Pbca PdSe2(001) on P21 Te2O5(001) by ML-r2SCAN+rVV10 (remark: this method failed a lab check) → W_sep 0.3 J/m2
orthorhombic ScGe (010)/cubic GaSb (100), coincidence cell 4 by ML-r2SCAN+rVV10 (remark: this method failed a lab check) → W_sep 1.4 J/m2
C15 NdMg₂ (111)/orthorhombic TiGe₂ (010) by ML-r2SCAN+rVV10 (remark: this method failed a lab check) → W_sep 2.4 J/m2
cubic LaRh₂ (111)/cubic Cs₂GeF₆ (111) by ML-r2SCAN+rVV10 (remark: this method failed a lab check) → W_sep 0.8 J/m2
rhombohedral Ti₅Al₂C₃ (0001)/hexagonal Sr₃GaN₃ (0001) by ML-r2SCAN+rVV10 (remark: this method failed a lab check) → W_sep 2.9 J/m2
monoclinic HfO₂ (11-1)/tetragonal AcOCl (001) by ML-r2SCAN+rVV10 (remark: this method failed a lab check) → W_sep 0.7 J/m2
orthorhombic Pd₃B (010)/antifluorite Na₂Te (111) by ML-r2SCAN+rVV10 (remark: this method failed a lab check) → W_sep 1.1 J/m2
cubic ScS (100)/InSe (0001) (P6₃/mmc) by ML-r2SCAN+rVV10 (remark: this method failed a lab check) → W_sep 0.5 J/m2
monoclinic HfS₃ (001)/cubic ZrRh₃ (110) by ML-r2SCAN+rVV10 (remark: this method failed a lab check) → W_sep 2.6 J/m2
P2/c MgWO4(010) on I4/mmm BaO2(001) by ML-r2SCAN+rVV10 (remark: this method failed a lab check) → W_sep 0.6 J/m2
C49 ZrSi₂ (001)/cubic SrZrO₃ (100) by ML-r2SCAN+rVV10 (remark: this method failed a lab check) → W_sep 1.4 J/m2
trigonal CaCd₂P₂ (0001)/tetragonal TaAs (101) by ML-r2SCAN+rVV10 (remark: this method failed a lab check) → W_sep 1.4 J/m2